Approximate values from a learned model for real and hypothetical materials (not simulated directly):

ML-r2SCAN meta-GGA run on RhGeTe (P2₁) finished: static k value = 32
ML-r²SCAN with HSE06 band edges run on InLa₃Se₆ (P2₁2₁2), Au dopant on an In site, defect formation energy minimized over growth conditions (remark: further charges may be stable) finished: defect formation energy with E_F halfway between the VBM and CBM = 0.7 eV
ML-r²SCAN+rVV10 run on (100)-oriented TaBiTe₂ surface (P1) finished: E_vac − E_F = 4.5 eV
ML-r2SCAN meta-GGA run on (113)-oriented CaSiSe surface (P4/nmm) finished: E_vac − E_F = 3.6 eV
ML-r²SCAN+D4 run on Th4PS3 (Pm-3m) finished: estimated band gap = 0.0 eV
ML-HSE06 hybrid DFT run on tantalum iridium telluride (Pmn2₁) finished: estimated band gap = 0.0 eV
ML-r²SCAN+U run on Sr2Co(SeO3)3 (P-1) finished: electron band mass = 18 mₑ
ML-r2SCAN meta-GGA run on Pd on InP(001) finished: interfacial energy γ = -1.9 J m⁻²